Values estimated by a neural network for real and hypothetical materials (not first-principles results):

BeAl4S7 (space group C2)
functional: ML-r²SCAN
∂Eg/∂p: -41 meV/GPa

Tl21In2Te2Pt3I38 (space group No. 15)
functional: ML-r²SCAN+rVV10
∂Eg/∂p: -92 meV/GPa

VCoO4 (space group No. 2)
functional: ML-r²SCAN
∂Eg/∂p: 0 meV/GPa

CuMnCr2O6 (space group No. 1)
functional: ML-r²SCAN+U
∂Eg/∂p: -3 meV/GPa

Hf2(PO4)2(SO4) (space group No. 9)
functional: ML-r²SCAN
∂Eg/∂p: 43 meV/GPa

Tb3Mn3Fe2Mo15S26 (space group No. 1)
functional: ML-r²SCAN
remark: 4f levels left out
∂Eg/∂p: -12 meV/GPa

GaIrS (space group No. 31)
functional: ML-r²SCAN
∂Eg/∂p: 3 meV/GPa

O14H8ZnN5 (space group No. 15)
functional: ML-r²SCAN+rVV10
∂Eg/∂p: -35 meV/GPa

Nd3WO6(AsO3) (space group No. 173)
functional: ML-r²SCAN
remark: 4f levels left out
∂Eg/∂p: -4 meV/GPa

LiCeSbO (space group No. 129)
functional: ML-r²SCAN+U
∂Eg/∂p: 2 meV/GPa

MgZnTe2 (space group P3m1)
functional: ML-r²SCAN+rVV10
∂Eg/∂p: 80 meV/GPa

Ca4ScV2InO12 (space group No. 111)
functional: ML-r²SCAN+U
∂Eg/∂p: 7 meV/GPa